| compound | symmetry | case | functional | remark | result |
|---|---|---|---|---|---|
| Ba2SnUO6 | Fm-3m | (110) surface, from the bulk band edges | ML-HSE06 | - | ionization energy 4.9 eV |
| orthorhombic Fe₁₂CoMg₅O₂₄ | Imm2, No. 44 | (1 1 2) surface | ML-r2SCAN+U+rVV10 | - | ionization energy 5.5 eV |
| VZn₃/gallium nitride (101̄0) metal-semiconductor junction | - | - | ML-r2SCAN with HSE06 band edges | this method failed a lab check | electron barrier 1.1 eV |
| amorphous germanium-arsenic-tellurium-selenium (16 at.% Ge, 19 at.% As, 14 at.% Te and 51 at.% Se) | - | - | ML-r2SCAN+rVV10 | a learned potential made the glass | Young's modulus 16 GPa |
| amorphous arsenic-phosphorus-sulfur (42 at.% As, 24 at.% P and 34 at.% S) | - | - | ML-r2SCAN+rVV10 | a learned potential made the glass | density 3.3 g/cm³ |
| Mo5Si3 on AlAs(110) | - | - | ML-r2SCAN | - | interface energy 1.8 J/m² |
| LaSc₀.₂₅Ga₀.₇₅O₃/potassium tantalate interface, pseudomorphic on La₀.₅Bi₀.₅GaO₃(001) | - | - | an ML model of a dielectric-dependent hybrid + SOC | this method failed a lab check | electron barrier from the first layer into the second -2.8 eV |
| monoclinic C₂H₄LiO₅P | P2₁/c, No. 14 | - | ML-r2SCAN+rVV10 | - | hole mass 14 m_e |
| BaAu₂P₄ (011) with a barium hexafluorogermanate (011̄2) overlayer | - | - | ML-r2SCAN+rVV10 with HSE06 band edges | - | valence offset (film less substrate) -6.1 eV |
| amorphous Hf₁₆.₂Al₇.₅Sc₇.₉Si₄.₃O₆₄.₁ | - | - | ML-r2SCAN+rVV10 | a learned potential made the glass | density 6.4 g/cm³ |
| Pt(111) on CeO2(110) (fluorite structure) | - | - | ML-r2SCAN+rVV10 | this method failed a lab check | work of separation 1.3 J/m² |
| trigonal InCdNS | P3m1, No. 156 | - | ML-r2SCAN+rVV10 | - | bulk modulus 95 GPa |